Mg3ScAs3 [P213] | ML-r²SCAN | rigidity modulus: 35.7 GPa
PdCoO2/diamond(111) Schottky junction | ML-r²SCAN with HSE06 band edges (remark: this method failed a lab check) | φBn: 3.70 eV
Li3AsO4 [C2/c], (310) surface | ML-r²SCAN | surface energy: 0.67 J/m²
Sr3C4Te [Immm], (130) face | ML-r²SCAN | surface energy: 0.38 J/m²
film of a-La0.8Zr0.2O1.6 on GaN | ML-r²SCAN with hybrid band edges (remark: a learned potential made the glass; this method failed a lab check) | conduction-band offset ΔEc (insulator minus the semiconductor): 1.75 eV
ordered Sn0.5Ge0.5S2 [I-42m], (001) face | ML-r²SCAN+rVV10 | valence band maximum below the vacuum level: 6.53 eV
TbGaO3 [Pnma], (100) surface, from the bulk band edges | ML-HSE (remark: 4f levels left out) | valence band maximum below the vacuum level: 7.80 eV
Ba2B4Se13 [P21/c], Br substituting for Se | ML-r²SCAN with HSE06 band edges (remark: further charges may be stable) | (0/+1) CTL above the VBM: 0.80 eV
CoCr2Si8 [P4/mmm], (111) face | ML-r²SCAN | work function φ: 4.61 eV
SrSiN2 [P21/c], Sb substituting for Sr | ML-r²SCAN with HSE06 band edges (remark: further charges may be stable) | (-1/0) CTL above the VBM: 2.20 eV
non-crystalline (Al2O3)0.312(La2O3)0.288(SiO2)0.4 | an ML model of a learned potential | density: 4.19 g cm⁻³
double-layer ClMnTe3 | ML-r²SCAN+rVV10 (remark: this method failed a lab check) | separation work: 0.347 J/m²